Rough figures, taken from calculations and perturbed at random.

In this work, the interfacial work of separation for trigonal silicon nitride (10-10) with a C49 zirconium disilicide (001) overlayer (remark: this method failed a lab check: work of separation) at the approximate r²SCAN+rVV10 level is about 1.97 J m-2.
The value we adopt for the approximate r²SCAN+rVV10 interfacial work of separation of orthorhombic yttrium fluoride (101) with a wurtz-stannite Cu₂HgSiSe₄(010) overlayer is about 0.63 J m-2.
We report the approximate r²SCAN+rVV10 interfacial work of separation for rutile iridium oxide (110) with a rock-salt thorium monoselenide (100) overlayer as 4.5 J m-2.
The approximate r²SCAN+rVV10 data give the interfacial work of separation for orthorhombic strontium carbonate (100) with a rhombohedral Bi₄Se₃(0001) overlayer (remark: this method failed a lab check: work of separation) as 0.15 J m-2.
Using approximate r²SCAN+rVV10, we find that the interfacial work of separation for the tungsten(110)/Zr-ended strontium zirconate (101) (orthorhombic perovskite type) interface (remark: this method failed a lab check: a work of adhesion's change between two substrates) is about 1.8 J m-2.
We report the approximate r²SCAN+rVV10 interfacial work of separation for Ru(0001) on GeO2(110) (rutile structure) (remark: this method failed a lab check: a work of adhesion's change between two substrates) as about 2.3 J m-2.
[approximate r²SCAN+rVV10] The interfacial work of separation for the CuPd(110)/BaO-ended barium stannate (001) (cubic perovskite type) interface (remark: this method failed a lab check: a work of adhesion's change between two substrates) is about 1.0 J m-2.
At the approximate r²SCAN+rVV10 level, the interfacial work of separation for P63mc AlN(10-10) on P6322 BaAl2O4(0001) is 2.41 J m-2.
Note on cubic indium phosphide (100) with a rock-salt magnesium oxide (100) overlayer: interfacial work of separation with approximate r²SCAN+rVV10 is about 0.9 J m-2.
The approximate r²SCAN+rVV10 interfacial work of separation for tetragonal scandium vanadate (110) with a trigonal calcium metaantimonate (11-20) overlayer is 1.9 J m-2.
